In place of calculations or measurements, all entries below give a machine-learned model's estimate of what the named method would yield. Some random noise has been added.

Turning to the complex formed when a single vanadium interstitial joins a vacant site bordered by four In in substitutional positions in diamond cubic Si (remark: all defects neutral), the ML-predicted HSE stepwise interstitial binding energy amounts to about 1.3 eV.
Property: association energy for neutral pair from neutral constituents (positive if bound); system: lithium at an interstitial site paired with a substitutional zirconium impurity in Ge; ML-predicted HSE value: 1.20 eV.
The ML-predicted HSE value of the association energy (> 0 is attractive) for neutral pair from neutral constituents for Co on Ge's site next to interstitial Li in diamond-cubic Ge (Fd-3m) is 1.7 eV.
Evaluating the binding energy of the complex for neutral pair from neutral constituents (energy released on pairing) for an Ag–Ag defect pair (Ag_i–Ag_i) in diamond-cubic germanium with ML-predicted HSE gives 1.0 eV.
Next is an interstitial Ti atom held at the C3V cluster in diamond cubic Si (remark: all defects neutral), where ML-predicted HSE puts the binding energy of the added interstitial at 4.2 eV.
Question: For Au in an interstitial position complexed with a Se atom occupying a Si lattice site (Au(i)–Se(Si)) in zinc blende Si0.5Ge0.5 (ordered alloy), what is the pairing energy (neutral pair from neutral constituents, positive if bound) in ML-predicted HSE? Answer: 1.34 eV.
When a vacancy of Si next to interstitial Ni in diamond cubic Si (Fd-3m) is treated with ML-predicted HSE, the binding energy Eb (neutral pair from neutral constituents, energy cost of separating the pair) is 3.7 eV.
Property: total complex binding energy (summed formation energies of the neutral constituents minus that of the neutral cluster); system: the dopant-decorated vacancy SeAsV in diamond-cubic Ge; ML-predicted HSE value: 3.9 eV.
Note on Ge (germanium) containing one N atom in an interstitial position attached to a complex of one vacancy and four B on adjoining lattice sites (remark: all defects neutral): interstitial-to-cluster binding energy with ML-predicted HSE is 4.1 eV.
